Estimates for ideal, clean interfaces

| Crystal | Functional | Remark | Work of separation per unit area [J/m2] |
|---|---|---|---|
| cubic CsAu(110)/monoclinic ZrS3(001) junction | estimated r2SCAN+rVV10 | - | 0.39 |
| cubic Li2Se(111)/cubic PbSe(100) junction | estimated r2SCAN+rVV10 | - | 0.35 |
| hexagonal V2AlC(10-10)/tetragonal WSi2(101) junction | estimated r2SCAN+rVV10 | - | 2.17 |
| cubic ZnSe(110)/tetragonal Bi2O2Te(103) junction | estimated r2SCAN+rVV10 | - | 0.51 |
| tetragonal Co2B(101)/trigonal NiTe2(0001) junction | estimated r2SCAN+rVV10 | - | 1.89 |
| Cmcm NiB(010) on Pnma Ru4Si3(001) | estimated r2SCAN+rVV10 | - | 3.42 |
| P63/mmc Mg(10-10) on I4/mmm TiGa3(001) | estimated r2SCAN+rVV10 | - | 2.03 |
| I4/mcm CuAl2(211) on P63/mmc Zr2InN(0001) | estimated r2SCAN+rVV10 | - | 3.66 |
| cubic TaC(100)/TaN(10-10) (P-6m2) junction | estimated r2SCAN+rVV10 | - | 1.47 |
| C15 PrPt2(110)/cubic KHgF3(110) junction | estimated r2SCAN+rVV10 | this method failed a lab check: work of separation | 3.23 |
| Fd-3m MgCu2(100) on Fm-3m GeTe(100) | estimated r2SCAN+rVV10 | this method failed a lab check: work of separation | 1.57 |
| face-centered cubic Pd(100)/trigonal Ta2C(01-11) junction | estimated r2SCAN+rVV10 | - | 4.35 |